Compound  Symmetry  Theory  Result
LaPtAg2  Cmcm  ML-r²SCAN  absorptive part of the interband relative permittivity at 0.75 eV 36.7
Fe2Co4SiIrPt  F-43m, no. 216  ML-r²SCAN  elastic constant C12 189 GPa
ScPdCuCo  F-43m, no. 216  ML-r²SCAN  plasmonic figure of merit −ε′/ε″ at 633 nm 0.39
TiMnAl  Amm2, no. 38  ML-r²SCAN  product of bulk resistivity and mean free path (ρ_0λ) along the optimal axis 23.0 ×10⁻¹⁶ Ω m²
Li2GaSbO4  P-1, no. 2  ML-r²SCAN  cohesive energy 4.41 eV atom⁻¹
Ba2HfMoO6  P4/mmm  ML-HSE  maximum atomic magnetic moment μ_max 0.98 μ_B
Pr(OH)2F  P21/m, no. 11  ML-r2SCAN shifted to the HSE06 gap  α_direct at λ = 589 nm 0.0 per μm
CaPb2Bi2  Cmcm, no. 63  ML-r²SCAN  minimum reflectance of the dip 67.3 %